# ML estimates for known or invented materials

At the ML-DFT-r2SCAN level, the (10-14) surface of Y2CN in R-3m shows an adsorption energy of H by r2SCAN of -1.4 eV.
At the ML-RPBE level, a VAu2(10-11) slab in P6/mmm shows an adsorption energy of CO by RPBE of -0.9 eV.
According to ML-DFT-r2SCAN, a Mo3Al2Si4(001) slab in C2 has an adsorption energy of NH3 by r2SCAN of -1.2 eV.
According to ML-DFT-r2SCAN, the (0001) surface of Ba2Sr2Ca3 in P-3m1 has an adsorption energy of CO by r2SCAN of -1.5 eV.
At the ML-DFT-r2SCAN level, a ScRu3Ga2(010) slab in Cmmm shows an adsorption energy of H by r2SCAN of -0.8 eV.
At the ML model of the study of adsorption in HSE06 (starting from r²SCAN's structures) level, the (0001) surface of Pd4Pt11Sr2Bi12Te2 in R-3m shows an adsorption energy of O by HSE06 of 1.7 eV.
At the ML model of the study of adsorption in HSE06+D4 (starting from r²SCAN+rVV10's structures) level, a La2Pd5Au12(10-11) slab in R-3m shows an adsorption energy of S by HSE06+D4 of -1.6 eV.
According to ML-RPBE, a Fe3PtSb8(001) slab in P2/m has an adsorption energy of H by RPBE of 0.0 eV.
At the ML-DFT-r2SCAN level, a GaCo10GeWO(114) slab in C2 shows an adsorption energy of O by r2SCAN of -0.7 eV.
At the ML-DFT-r2SCAN level, the (100) surface of NbMoAl6 in P4/mmm shows an adsorption energy of OOH by r2SCAN of 2.4 eV.
According to an ML model of the study of adsorption in HSE06+D4 (starting from r²SCAN's structures), a Rh4PtAl5(104) slab in P4/mmm has an adsorption energy of CO by HSE06+D4 of -1.9 eV.
At the ML-DFT-r2SCAN level, a LaCr2S4(010) slab in Pnma shows an adsorption energy of CO by r2SCAN of -1.0 eV.
At the ML model of the study of adsorption in HSE06 (starting from r²SCAN's structures) level, the (010) surface of C15H15N3O5Zn in P-1 shows an adsorption energy of H2O by HSE06 of -0.5 eV.
At the ML-DFT-r2SCAN level, an OsZn2(100) slab in Fd-3m shows an adsorption energy of NH3 by r2SCAN of -1.0 eV.
At the ML-DFT-r2SCAN level, the (010) surface of Zr3NiPd3As4 in Pm shows an adsorption energy of H by r2SCAN of -0.6 eV.
According to ML-DFT-r2SCAN, a Bi2FeO6(110) slab in Pmn2_1 has an adsorption energy of CH3 by r2SCAN of -0.7 eV.
At the ML-RPBE level, a CaNi2Si2(112) slab in P4/nmm shows an adsorption energy of N by RPBE of -0.3 eV.
According to an ML model of the study of adsorption in HSE06 (starting from r²SCAN's structures), the (113) surface of C10H10N6O in C2/c has an adsorption energy of S by HSE06 of 0.7 eV.
At the ML model of the study of adsorption in HSE06 (starting from r²SCAN+rVV10's structures) level, the (112) surface of ScInPt3S2 in P4/nmm shows an adsorption energy of O by HSE06 of 0.5 eV.
According to ML-BEEF-vdW, on RPBE's structures, a Zr2AsPS2(130) slab in Imm2 has an adsorption energy of CO by BEEF-vdW of -0.7 eV.
According to ML-RPBE, the (110) surface of Nb2In6Ni3 in I4/mmm has an adsorption energy of H by RPBE of -0.4 eV.
At the ML model of the study of adsorption in HSE06 (starting from r²SCAN's structures) level, a Mn2CoB2(201) slab in P4/mbm shows an adsorption energy of F by HSE06 of -0.9 eV.
At the ML-RPBE level, a TlCoNbSe3(110) slab in P2_1/m shows an adsorption energy of N by RPBE of 1.3 eV.
According to an ML model of the study of adsorption in HSE06+D4 (starting from r²SCAN's structures), an YCu7(20-1) slab in C2/m has an adsorption energy of H by HSE06+D4 of -0.6 eV.
According to an ML model of the study of adsorption in HSE06 (starting from r²SCAN's structures), a SnTiO4(001) slab in C2/m has an adsorption energy of NH3 by HSE06 of -1.0 eV.
According to ML-RPBE, the (11-2) surface of Hf2Ta5W5O8 in C2/m has an adsorption energy of H by RPBE of -0.7 eV.
At the ML-RPBE level, the (103) surface of Y4Al10CuAg11Ru2 in I4mm shows an adsorption energy of O by RPBE of -1.7 eV.
At the ML-RPBE level, an ordered Ti5Al0.25Ga0.75Sn2(012) slab in P222_1 shows an adsorption energy of S by RPBE of -3.3 eV.
At the ML-DFT-r2SCAN level, the (101) surface of Zr10Co4PdPt in P4mm shows an adsorption energy of CH3 by r2SCAN of -0.3 eV.
At the ML-DFT-r2SCAN level, an Au3Sn(111) slab in Pm-3m shows an adsorption energy of CO by r2SCAN of -0.4 eV.
According to ML-RPBE, an IrPt3Zn4(001) slab in P2/m has an adsorption energy of CH3 by RPBE of 0.9 eV.
At the ML-RPBE level, an YLaB4(041) slab in Pbam shows an adsorption energy of CO by RPBE of -1.9 eV.